Estimates for ideal, clean interfaces

Calculations on Li(110) in contact with WSi2(110) with ML-r2SCAN+rVV10 (remark: this method has passed no lab check, and failed one on pairs that react) yield a reversible work per unit area to separate the interface into two free surfaces of 1.98 J/m^2.

Calculations on hexagonal MoN(11-20) covered by trigonal Ta2C(0001) with ML-r2SCAN+rVV10 yield a work per unit area to separate the interface into two free surfaces of 4.57 J/m^2.

Calculations on tetragonal MnIr(112) covered by cubic Cu3Au(110) with ML-r2SCAN+rVV10 yield a work per unit area to separate the interface into two free surfaces of 4.12 J/m^2.

With ML-r2SCAN+rVV10, we obtain for Pb(111) in contact with CoSi(110) (remark: this method has passed no lab check, and failed one on pairs that react) a reversible work per unit area to separate the interface into two free surfaces of 1.29 J/m^2.

Calculations on hexagonal Y5Ge3(10-10) covered by hexagonal TaB2(10-11) with ML-r2SCAN+rVV10 yield a work per unit area to separate the interface into two free surfaces of 3.07 J/m^2.

With ML-r2SCAN+rVV10, we obtain for cubic V3Ge(100) covered by cubic Nb3Sn(100) a work per unit area to separate the interface into two free surfaces of 3.96 J/m^2.

With ML-r2SCAN+rVV10, we obtain for monoclinic NbSb2(10-1) covered by hexagonal ZrB2(10-11) a work per unit area to separate the interface into two free surfaces of 1.82 J/m^2.

Calculations on R-3m AgScO2(0001) on R-3 MgPSe3(0001) with ML-r2SCAN+rVV10 yield a work per unit area to separate the interface into two free surfaces of 0.85 J/m^2.